Throughout this document, values are a machine-learned model's estimates of what the named functional would produce, not calculations or measurements. Some random noise has been added.

Q: What is the ML-predicted r2SCAN segregation energy (dopant energy at the best interface site minus that inside the semiconductor) for interstitial B placed at the NiGa-on-Si(111) interface (remark: an idealized interface)? A: -3.21 eV.
Question: For the Ir(111)/B-type pentoxide-type Nb2O5(110) interface with Mg at 13.6 atoms per nm² (remark: not checked against measurements), what is the separation energy per unit area (after relaxation, impurity kept on the side that minimizes the energy) in ML-predicted r2SCAN? Answer: 2.5 J/m2.
System: one Ca atom in place of a host Si atom and one Ba atom in place of a host Ge atom on neighbouring sites in SiGe (F-43m); functional: ML-predicted HSE06; neutral complex binding energy: 2.8 eV.
Checked the ML-predicted r2SCAN segregation energy (minimum dopant energy over interface sites minus its energy within the semiconductor) for the Zr_i defect sitting between the W film and the Si(001) surface (remark: an idealized interface) and got -2.56 eV.
Checked the ML-predicted r2SCAN segregation energy for an interstitial Ru atom at an interface site in the YPt2/Si(001) stack (remark: an idealized interface) and got -2.1 eV.
For B-type pentoxide-type Ta2O5(100) covered first with 1.9e14 Cl atoms per square centimetre and then with Ag(111) (remark: this method failed a lab check: a work of adhesion's change between two substrates), we find the ML-predicted r2SCAN+rVV10 work of separation after relaxation to be about 0.5 J/m².
For a system consisting of a pair of adjacent defects in monolayer MoTe2 comprising an added S atom on top of the layer and one N atom adsorbed on the sheet, the ML-predicted HSE06 pair binding energy (energy of the isolated neutral defects minus that of the neutral pair) is 1.42 eV.
If ML-predicted HSE06 is used for an extra Cl atom between lattice sites in the first coordination shell of a vacancy left by a missing Sn atom in rutile SnO2, the resulting association energy (energy released on pairing, with all species neutral) is 6.2 eV.
Density functional theory with ML-predicted r2SCAN puts the segregation energy (minimum dopant energy over interface sites minus its energy within the semiconductor) for a single Mn interstitial at the interface between CaGe and Ge(110) (remark: an idealized interface) at -1.2 eV.
Here the segregation energy (final minus initial energy as the dopant leaves the semiconductor interior for the best interface site) for one Zn atom in place of a host Si atom located at the Si(110)/TaGe2 boundary (remark: an idealized interface) is given by ML-predicted r2SCAN as -2.2 eV.
In the ML-predicted r2SCAN description of a layer of In(101) on a substrate of VSi-ended V3Si(001) (A15 structure) with 3.7e14 atoms/cm² of C sandwiched between them (remark: not checked against measurements), the relaxed work of separation (cost per unit area of detaching the film, with the impurity on the more favourable face) is about 1.54 J/m2.
